# Machine-learning estimates for possibly hypothetical materials (not simulated directly)

- Y3Sc2Tc2Au3O13 (Fd-3m), scandium antisite on the technetium site, in the growth that favours it most: ML-r2SCAN with HSE06 band edges (remark: further charges may be stable) E_form (EF at midgap) 0.8 eV
- Si(TeO3)2 (P21/c), nitrogen substituting for oxygen, in the growth that favours it most: ML-r2SCAN with HSE06 band edges (remark: further charges may be stable) E_form (EF at midgap) 3.4 eV
- Y4Hf3O12 (P-1), magnesium substituting for yttrium, in the growth that favours it most: ML-r2SCAN with HSE06 band edges (remark: further charges may be stable) E_form (EF at midgap) 0.2 eV
- Zn2Sn3O8 (C2/m), boron interstitial: an ML model of the study of a defect (r2SCAN, against HSE06's band edges) (remark: further charges may be stable) defect formation energy for a midgap Fermi level, minimized over the allowed atomic chemical potentials -1.0 eV
- Ca3SnO (Pm-3m), nitrogen substituting for oxygen: an ML model of the study of a defect (r2SCAN, against HSE06's band edges) (remark: further charges may be stable) defect formation energy for a midgap Fermi level, minimized over the allowed atomic chemical potentials -0.5 eV
- takedaite (Ca3(BO3)2), lithium substituting for calcium, in the growth that favours it most: ML-r2SCAN with HSE06 band edges (remark: further charges may be stable) E_form (EF at midgap) -0.4 eV
- YbTiSbO6 (P312), vacancy on the ytterbium sublattice, in the growth that favours it most: ML-r2SCAN with HSE06 band edges (remark: further charges may be stable) E_form (EF at midgap) 3.9 eV
- SrSn2Se4 (I222), Sr vacancy, in the growth that favours it most: ML-r2SCAN+rVV10 with HSE06 band edges (remark: further charges may be stable) E_form (EF at midgap) 0.7 eV
- YVO4 (Cmcm), selenium substituting for oxygen, in the growth that favours it most: ML-r2SCAN with HSE06 band edges (remark: further charges may be stable) E_form (EF at midgap) 1.6 eV
- Ba2CaTeO6 (I4/m), tellurium antisite on the calcium site, in the growth that favours it most: ML-r2SCAN with HSE06 band edges (remark: further charges may be stable) E_form (EF at midgap) 1.7 eV
- In4Al3P7 (Imm2), phosphorus antisite on the aluminum site, in the growth that favours it most: ML-r2SCAN with HSE06 band edges (remark: further charges may be stable) E_form (EF at midgap) 1.8 eV
- Bi4Ti3O12 (Pc), Pb on Bi's site, in the growth that favours it most: ML-r2SCAN with HSE06 band edges (remark: further charges may be stable) E_form (EF at midgap) 0.2 eV
- AuAlTe2 (Ibam), strontium substituting for gold, in the growth that favours it most: ML-r2SCAN+rVV10 with HSE06 band edges (remark: further charges may be stable) E_form (EF at midgap) 1.6 eV
- VCrS9 (P321), nitrogen substituting for sulfur, in the growth that favours it most: ML-r2SCAN+rVV10 with HSE06 band edges (remark: further charges may be stable) E_form (EF at midgap) 2.5 eV
- SiO2 (Pca21), interstitial Li: an ML model of the study of a defect (r2SCAN, against HSE06's band edges, with one trapped carrier's self-interaction removed) (remark: further charges may be stable) defect formation energy for a midgap Fermi level, minimized over the allowed atomic chemical potentials -0.4 eV
- Sm3Au3Bi4 (I-43d), barium substituting for gold, in the growth that favours it most: ML-r2SCAN+rVV10 with HSE06 band edges (remark: further charges may be stable) E_form (EF at midgap) 5.8 eV
- Dy2O3 (P-3m1), lanthanum substituting for dysprosium, in the growth that favours it most: ML-r2SCAN with HSE06 band edges (remark: further charges may be stable) E_form (EF at midgap) 1.0 eV
- HgIn4P4Se (R3m), vacancy on the phosphorus sublattice, in the growth that favours it most: ML-r2SCAN with HSE06 band edges (remark: further charges may be stable) E_form (EF at midgap) 2.1 eV
- MgBeO2 (R-3m), beryllium antisite on the magnesium site, in the growth that favours it most: ML-r2SCAN with HSE06 band edges (remark: further charges may be stable) E_form (EF at midgap) 1.5 eV
- Zn2SnO4 (Cmmm), gold substituting for zinc: an ML model of the study of a defect (r2SCAN, against HSE06's band edges) (remark: further charges may be stable) defect formation energy for a midgap Fermi level, minimized over the allowed atomic chemical potentials 1.6 eV
- Ga4SnO7 (Pmn21), erbium substituting for tin, in the growth that favours it most: ML-r2SCAN with HSE06 band edges (remark: further charges may be stable) E_form (EF at midgap) 1.2 eV
- Li2GeSe3 (P-1), vacancy on the lithium sublattice, in the growth that favours it most: ML-r2SCAN+rVV10 with HSE06 band edges (remark: further charges may be stable) E_form (EF at midgap) 0.6 eV
- wurtzite-stannite Cu2ZnSiS4, gallium substituting for zinc, in the growth that favours it most: ML-r2SCAN with HSE06 band edges (remark: further charges may be stable) E_form (EF at midgap) 0.8 eV
- ZnMoO4 (I41/a), fluorine substituting for oxygen, in the growth that favours it most: ML-r2SCAN with HSE06 band edges (remark: further charges may be stable) E_form (EF at midgap) -0.2 eV